Surrogate-model predictions

{"formula": "SiO2", "case": "interstitial F with charge +1, α-quartz", "xc": "estimated r2SCAN", "energy barrier for diffusion (excluding formation) [eV]": 1.1}
{"formula": "wurtzite ZnO", "case": "complex of F substituting for O and Zr replacing a Zn atom", "xc": "ML-HSE06", "binding energy with pair and constituents neutral [eV]": -0.73}
{"formula": "CuAu-I ordered InGaAs2", "case": "nearest-neighbor pair of a fluorine atom at an interstitial site and a fluorine atom occupying an arsenic site, an ordered alloy", "xc": "estimated HSE06", "E_B (neutral) [eV]": 2.29}
{"formula": "zinc-blende ZnSe", "case": "interstitially diffusing P in charge state 0", "xc": "ML-estimated r2SCAN", "migration enthalpy [eV]": 0.74}
{"formula": "4H-SiC", "sg": "P63mc", "case": "As on the C sublattice adjacent to the Be-on-C substitution", "xc": "surrogate HSE06", "remark": "shallow levels aren't counted", "transition level above valence band (+1/0) [eV]": 0.74}
{"formula": "Si3N4", "case": "Hf interstitial, q = 0, β-phase", "xc": "ML-predicted r2SCAN", "long-range migration barrier [eV]": 0.63}
{"formula": "HfO2", "case": "Lu_Hf with a neighbouring V_Hf, q = -5, polar orthorhombic", "xc": "ML-estimated r2SCAN", "activation energy for migration [eV]": 2.93}
{"formula": "AlAs", "sg": "F-43m", "case": "vanadium diffusing interstitially, zinc-blende, doubly positive", "xc": "ML-r2SCAN meta-GGA", "migration barrier [eV]": 1.63}
{"formula": "ZnTe", "case": "interstitial Si atom [0], zinc-blende", "xc": "ML-estimated HSE06", "rate-limiting migration barrier [eV]": 0.55}
{"formula": "diamond-cubic Ge", "case": "Be interstitial immediately neighbouring a single O interstitial", "xc": "ML-estimated HSE06", "E_B (neutral) [eV]": 0.67}
{"formula": "ZrSiO4", "case": "mobile interstitial Pd in charge state +3, zircon-type", "xc": "surrogate HSE06", "hopping barrier for long-range diffusion [eV]": 0.89}
{"formula": "BeO", "sg": "P63mc", "case": "-1 state of Fe_Be bound to a nearest-neighbour Be vacancy, wurtzite", "xc": "ML-predicted HSE06", "energy barrier for diffusion (excluding formation) [eV]": 2.27}